Estimates for ideal, clean interfaces

PdCu3 (111) on a KCl (100) substrate; ML-predicted r2SCAN+rVV10 (remark: this method failed a lab check: work of separation); work of separation 0.45 J/m²
Pca21 HfO2(100) on Fm-3m PbF2(111); ML-predicted r2SCAN+rVV10; work of separation 1.18 J/m²
Zr5Te6 (10-11) on an AgAlSe2 (101) substrate; ML-predicted r2SCAN+rVV10 (remark: this method failed a lab check: work of separation); work of separation 0.54 J/m²
Fm-3m CeO2(110) on P63mc AlN(10-10); ML-predicted r2SCAN+rVV10; work of separation 1.86 J/m²
ZrMo2 (110) on a Ti3AlC2 (0001) substrate; ML-predicted r2SCAN+rVV10; work of separation 4.02 J/m²
ScSb (100) on a TlBiS2 (0001) substrate; ML-predicted r2SCAN+rVV10 (remark: this method failed a lab check: work of separation); work of separation 0.37 J/m²
SrS (100) on a Sb2Te3 (0001) substrate; ML-predicted r2SCAN+rVV10; work of separation 0.33 J/m²
P-6m2 WN(10-10) on Pnnm RuAs2(010); ML-predicted r2SCAN+rVV10 (remark: this method failed a lab check: work of separation); work of separation 1.1 J/m²
Y2SiO5 (20-1) on a ZrS2 (0001) substrate; ML-predicted r2SCAN+rVV10; work of separation 0.69 J/m²
TiNiSn (100) on an As2Se3 (010) substrate; ML-predicted r2SCAN+rVV10; work of separation 1.5 J/m²
Ta (110) on a Ti9Se2 (100) substrate; ML-predicted r2SCAN+rVV10; work of separation 4.17 J/m²
Mo (110) on a ZrS (001) substrate; ML-predicted r2SCAN+rVV10; work of separation 2.45 J/m²